Estimates, from a fitted model

Columns: ML-estimated refractive index; ML-estimated energy gap [eV]; ML-estimated static dielectric constant; ML-estimated Debye temperature [K]
Ca$_5$P$_3$IO$_{12}$ | 1.71 6.1 10.3 480
NbH$_4$FO$_4$ | 1.73 4.5 12.0 380
Y$_{0.32}$Sb$_{0.68}$S | 3.06 1.2 21.4 240
Cs$_2$CuCl$_{3.95}$F$_{0.05}$ | 1.68 2.1 5.7 130
Nd$_3$Al$_5$O$_{12}$ | 1.88 5.9 11.7 630
MgTiV$_8$Ge$_2$S$_{19}$ | 3.12 0.40 14.5 380
GaCu2SeI9 | 2.57 1.6 7.0 120
magnesium metastannate (#62) | 1.92 4.5 12.6 600
Pr$_3$Ge$_2$S$_8$Cl | 2.47 2.6 14.2 270
MgGeS3 | 2.34 3.0 9.5 330
Hg$_2$Sb$_3$Se$_3$O$_6$F$_{19}$ | 1.57 3.9 7.2 190
Ho$_{0.4}$Eu$_{0.6}$OBr | 2.03 2.5 11.0 230
palladium tetrachloride | 2.39 1.4 5.0 170
K$_2$Cu$_2$Cr$_3$O$_{12}$ | 1.97 1.5 7.6 290
Sr$_{0.86}$Zn$_{0.14}$MoO$_4$ | 1.90 4.2 9.2 350
K3RbS2O8 | 1.50 7.5 6.7 310
Y$_{0.92}$Sc$_{0.08}$F$_3$ | 1.54 9.7 9.7 440
LiFeVHO$_5$ (#2) | 2.05 1.9 12.0 470
NaRb2As | 2.58 0.67 12.3 160
AgIr(SeO4)2 (C2/m) | 1.94 2.3 8.2 260
Ba$_3$CrSb$_2$S$_9$ | 2.62 1.3 16.8 220
KZnCl3 | 1.62 6.0 7.1 200
K$_5$TiAlI$_6$O$_{21}$ | 1.86 3.4 10.4 270
Sr$_{0.95}$Ba$_{0.05}$ClF | 1.63 8.0 7.7 310
K2Sr2S3O12 | 1.56 7.6 8.4 340
K2ZrSn3O9 | 1.89 4.0 15.2 490
Ni$_2$H$_8$Se$_3$I$_2$O$_{12}$ | 1.82 3.1 6.1 280
alpha-KHo(WO$_4$)$_2$ | 2.03 4.4 12.2 320
K$_3$Ta$_3$MoS$_{11}$ | 2.81 1.2 24.2 210
MgPr$_2$S$_4$ | 2.54 2.6 17.6 290
V$_2$Mo$_2$Se$_{11}$ | 3.49 0.71 11.4 190
Al$_{0.84}$Ga$_{0.16}$As | 2.99 2.2 10.6 380